Estimates from a network trained on simulations (not first-principles results).

orthorhombic BaCu₂S₄Si [I222] by ML-DFT-HSE06 → electronic dielectric constant 5.14
monoclinic FeSeTe₂Tm [Cc] by ML-DFT-HSE06 (remark: 4f levels left out) → estimated VBM–CBM gap 0.95 eV